Estimates, from a fitted model

Columns: ML-estimated lattice parameter a [nm]; ML-estimated point of fusion [K]
PbTiO2.89F0.11 (space group P4mm, tetragonal) is 0.3848, 1390
Tl2Rh3O2 (space group R-3m, rhombohedral) is 0.5464, 1132
GeCl2 (space group P-3m1, trigonal) is 0.4424, 422
Al2.72Ga0.28Ni2 (space group P-3m1, trigonal) is 0.4608, 1538
TmCuP2 (space group P4/nmm, tetragonal) is 0.3736, 1434
Ti2CdPb (space group F-43m, cubic) is 0.5839, 1338
Zn2Si (space group I4/mcm, tetragonal) is 0.662, 949
Hf2RhC (space group P63/mmc, hexagonal) is 0.3241, 2386
F6K2NaNd (space group Fm-3m, cubic) is 0.879, 1257
RuNi6Ge6 (space group P6/mmm) is 0.5022, 1230
YZnPb (space group P63/mmc, hexagonal) is 0.4489, 1452
SrAsAu (space group P63/mmc, hexagonal) is 0.4470, 1440
TbHI (space group P4/nmm, tetragonal) is 0.3989, 1310
HfB4Pt3 (space group P63/m, hexagonal) is 0.5618, 1857
V0.6Al0.4 (space group Im-3m, cubic) is 0.4346, 1742
Nd4PtAu (space group F-43m) is 1.124, 1332
Mg2NBr (space group R-3m, rhombohedral) is 0.3402, 1570
Co2.23Sc0.77SbO6 (space group R3) is 0.5427, 1926
Fe0.4Mn0.6F2 (space group P42/mnm, tetragonal) is 0.4902, 1289
Sr3Lu2Zn5O11 (space group F-43m, cubic) is 0.900, 1958
Mn3FeSi0.24Ge0.76 (space group P213) is 0.6066, 1407
Zr5AlSi3 (space group P63/mcm, hexagonal) is 0.792, 2356
KScSe2 (space group R-3m, rhombohedral) is 0.3984, 1602
Sc3BWS9 (space group P63) is 1.083, 1314